Q: What does ML-r²SCAN give for lanthanum dissolved at low concentration in bcc Nb?
A: The ΔH$_{sol}$ (elemental solute reference) is 2.02 eV.

Task: estimate the ML-r2SCAN with HSE06 band edges result for Ni$_{\mathrm{Sn}}$ in TiSnO$_4$ [I4$_1$md] (remark: further charges may be stable).
Answer: transition level ε(0/-) measured from the VBM 1.34 eV

Q: What does an ML model of a learned potential give for a-Si$_{17}$Te$_{37}$S$_{46}$?
A: The mass density (ρ) is 3.47 g/cm3.

Task: estimate the ML-r2SCAN+rVV10 result for a-(TiO$_2$)$_{0.7}$(BaO)$_{0.19}$(SnO$_2$)$_{0.06}$(CaO)$_{0.05}$ (remark: a learned potential made the glass).
Answer: mass density (ρ) 4.40 g/cm3

Q: What does ML-r2SCAN+rVV10 give for palmierite-type Ba$_3$V$_2$O$_8$ (0001) on SnSe (100) [Pnma] (remark: this method failed a lab check)?
A: The W$_{sep}$ is 0.37 J m⁻².

Q: What does ML-r²SCAN give for amorphous Si72H20O8 at 2.113 g/cm³ (remark: a learned potential made the glass)?
A: The low-frequency dielectric constant is 11.9.

Q: What does ML-r²SCAN give for Nb$_6$CuO [Pm$\bar{3}$]?
A: The bulk modulus is 197 GPa.

Q: What does ML-r²SCAN give for amorphous W43Ni29P28 (remark: a learned potential made the glass; the modulus is about 15% above a fully relaxed glass's)?
A: The E-modulus is 189 GPa.

Q: What does ML-vdW-DF-cx give for Ca$_3$Eu$_2$Ag$_2$Hg$_6$As$_8$ [P$\bar{3}$m1]?
A: The estimated band-gap energy is 0.00 eV.

Q: What does ML-HSE give for AcWN$_3$ [R3c]?
A: The static dielectric constant ε$_0$ is 68.

Task: estimate the ML-r²SCAN result for AgAs$_4$P$_3$Se$_{12}$ [P2/c].
Answer: shear modulus G 8.4 GPa

Q: What does ML-r²SCAN give for Cd$_2$In$_2$Re$_2$O$_9$ [P$\bar{3}$c1]?
A: The bulk modulus is 178 GPa.